Estimated by a model fitted to DFT

When Pm-3m TbZn(100) on Pm-3m PrHg(110) is calculated with ML-predicted r²SCAN+rVV10, the interfacial work of separation is 2.39 J/m2.
We ran ML-predicted r²SCAN+rVV10 on the interface between Au(001) and NiSi2(111) (fluorite type) (remark: this method has passed no lab check, and failed one on pairs that react) and found that its interfacial work of separation is 2.51 J/m2.
We ran ML-predicted r²SCAN+rVV10 on tetragonal Nb3B2(111) on a β-ThCl4(101) substrate (remark: this method failed a lab check: work of separation) and found that its interfacial work of separation is 1.5 J/m2.
We ran ML-predicted r²SCAN+rVV10 on P-4m2 InGaP2(112) [zincblende (110)] on Cmc21 BaMgF4(010) and found that its interfacial work of separation is 0.66 J/m2.
We ran ML-predicted r²SCAN+rVV10 on Pu2C3-type Y2C3(110) on a chalcopyrite MgGeAs2(110) substrate (remark: this method failed a lab check: work of separation) and found that its interfacial work of separation is 2.04 J/m2.
We ran ML-predicted r²SCAN+rVV10 on cubic V3Si(100) on a rock-salt CdO(100) substrate (remark: this method failed a lab check: work of separation) and found that its interfacial work of separation is 2.63 J/m2.
We ran ML-predicted r²SCAN+rVV10 on cubic ScAl3(100) on a cubic MgPd(100) substrate and found that its interfacial work of separation is 3.72 J/m2.
When Fm-3m Pb(100) on P-62m Pt2Ge(10-11) is calculated with ML-predicted r²SCAN+rVV10, the interfacial work of separation is 2.09 J/m2.
When tetragonal CsN3(100) on a hexagonal ZnS(0001)A [4H polytype] substrate is calculated with ML-predicted r²SCAN+rVV10, the interfacial work of separation is 0.31 J/m2.
We ran ML-predicted r²SCAN+rVV10 on cubic Si(100) on a cubic GaAs(100) substrate and found that its interfacial work of separation is 1.84 J/m2.
We ran ML-predicted r²SCAN+rVV10 on tetragonal Ir3Si(101) on a B2 TbMg(100) substrate and found that its interfacial work of separation is 4.27 J/m2.
When cubic RuAl(100) on a cubic MgAl2O4(100) substrate is calculated with ML-predicted r²SCAN+rVV10 (remark: this method failed a lab check: work of separation), the interfacial work of separation is 2.38 J/m2.
When MoSi2-type TaNi2(001) on an orthorhombic SrNbO3(101) substrate is calculated with ML-predicted r²SCAN+rVV10, the interfacial work of separation is 2.48 J/m2.
We ran ML-predicted r²SCAN+rVV10 on cubic C(100) on a cubic MgSe(100) substrate and found that its interfacial work of separation is 1.32 J/m2.
We ran ML-predicted r²SCAN+rVV10 on Pnma BaCu2S2(100) on F-43m BeSe(100) and found that its interfacial work of separation is 1.37 J/m2.
We ran ML-predicted r²SCAN+rVV10 on α-MoGe2(001) on a Td-WTe2(001) substrate and found that its interfacial work of separation is 1.26 J/m2.
We ran ML-predicted r²SCAN+rVV10 on the interface between Ce(111) and Ta-ended TaN(10−11) (tungsten carbide structure) (remark: this method has passed no lab check, and failed one on pairs that react) and found that its interfacial work of separation is 3.35 J/m2.
When cubic MgAu(111) on a tetragonal MnIr(101) substrate is calculated with ML-predicted r²SCAN+rVV10, the interfacial work of separation is 2.65 J/m2.
When rhombohedral KYS2(10-14) on a cubic BaSnO3(100) substrate is calculated with ML-predicted r²SCAN+rVV10, the interfacial work of separation is 2.05 J/m2.
We ran ML-predicted r²SCAN+rVV10 on Fd-3m Ge(111) on F-43m GaAs(111)A and found that its interfacial work of separation is 1.51 J/m2.
We ran ML-predicted r²SCAN+rVV10 on C49 ZrSi2(001) on a mullite-type Bi2Al4O9(010) substrate (remark: this method failed a lab check: work of separation) and found that its interfacial work of separation is 1.14 J/m2.
When tetragonal Hf5Te4(110) on a cubic HoTe(100) substrate is calculated with ML-predicted r²SCAN+rVV10, the interfacial work of separation is 0.81 J/m2.
We ran ML-predicted r²SCAN+rVV10 on cubic SrHg(100) on a cubic HfN(100) substrate and found that its interfacial work of separation is 1.45 J/m2.
We ran ML-predicted r²SCAN+rVV10 on fcc Rh(100) on a tetragonal Sr4P2O(101) substrate (remark: this method failed a lab check: work of separation) and found that its interfacial work of separation is 2.5 J/m2.
When Bi(0001) on ZrO2-ended BaZrO3(001) (cubic perovskite structure) is calculated with ML-predicted r²SCAN+rVV10 (remark: this method failed a lab check: a work of adhesion's change between two substrates), the interfacial work of separation is 0.45 J/m2.
We ran ML-predicted r²SCAN+rVV10 on monoclinic HfZrO4(10-2) [ferroelectric hafnia (210)] on a trigonal GaPO4(10-10) substrate and found that its interfacial work of separation is 1.44 J/m2.
We ran ML-predicted r²SCAN+rVV10 on fcc Pd(111) on a tetragonal TiAl(110) substrate and found that its interfacial work of separation is 4.7 J/m2.
When CsCl-type PrCd(110) on a rutile RuO2(100) substrate is calculated with ML-predicted r²SCAN+rVV10, the interfacial work of separation is 4.09 J/m2.
When Pm-3m HoRh(111) on P4/mmm PdHg(110) is calculated with ML-predicted r²SCAN+rVV10, the interfacial work of separation is 2.62 J/m2.
We ran ML-predicted r²SCAN+rVV10 on cubic ZnSe(100) on a cubic InP(110) substrate and found that its interfacial work of separation is 0.61 J/m2.
We ran ML-predicted r²SCAN+rVV10 on tetragonal Hf2Ge(101) on a cubic Na2Se(111) substrate (remark: this method failed a lab check: work of separation) and found that its interfacial work of separation is 0.72 J/m2.
When A15 Cr3Si(100) on a cubic La(111) substrate is calculated with ML-predicted r²SCAN+rVV10, the interfacial work of separation is 3.28 J/m2.